According to ML-r2SCAN+rVV10, LuAg12Bi3Se4S8 [R-3] has an elastic constant (C12) of 41 GPa.
According to ML-r2SCAN+rVV10, Sr6V16Sb3O4 [P63/mcm] has an elastic constant (C12) of 44 GPa.
At the ML-r²SCAN level, SrAg2RuF8 [P2/m] shows an elastic constant (C12) of 35 GPa.
According to ML-r²SCAN, Sr2CuTl3 [Cm] has an elastic constant (C12) of 27 GPa.
According to ML-r²SCAN, Ti5Te4Se4 [C2/m] has an elastic constant (C12) of 23 GPa.
According to ML-r2SCAN+rVV10, YAgGeTe3 [R3m] has an elastic constant (C12) of 29 GPa.
At the ML-r2SCAN+U level, Cs3HfVCuF13 [P4/mbm] shows an elastic constant (C12) of 28 GPa.
According to ML-r²SCAN, Cu13P2 [I-42m] has an elastic constant (C12) of 110 GPa.
At the ML-r²SCAN level, Hf3Cu2RhGa3 [P-62m] shows an elastic constant (C12) of 100 GPa.
According to ML-r2SCAN and PBEsol+U, V4SiTe4Se4 [F-43m] has an elastic constant (C12) of 25 GPa.
According to ML-r²SCAN, TbNi3C [Pm-3m] has an elastic constant (C12) of 131 GPa.
At the ML-r2SCAN+U level, Ti3Ni7O4F18 [P-1] shows an elastic constant (C12) of 57 GPa.
According to ML-r2SCAN+U, Sr2CoO3F [P21/m] has an elastic constant (C12) of 67 GPa.
At the ML-r²SCAN level, Sr2RePt8C [P6/mmm] shows an elastic constant (C12) of 141 GPa.
At the ML-r²SCAN level, Dy2W3O12 (dysprosium tungstate) [C2/c] shows an elastic constant (C12) of 57 GPa.
According to ML-r²SCAN, LiBiO2 [Fdd2] has an elastic constant (C12) of 34 GPa.